The (210) face of Pd3Gd [Pm-3m, #221] was studied in ML-r2SCAN, where its specific surface energy equals 1.60 J m-2. The (110) face of PdHfSi [P213, #198] was studied in ML-r2SCAN, where its specific surface energy equals 1.92 J m-2. The (0001) surface of TiTc2Ru2C4 [P3m1] was studied in ML-r2SCAN, where its specific surface energy equals 2.56 J m-2. Within ML-r2SCAN, the (100) face of Sc2Ni3Sb2As3Rh5 [P4mm, #99] is found to have a specific surface energy of 1.23 J m-2.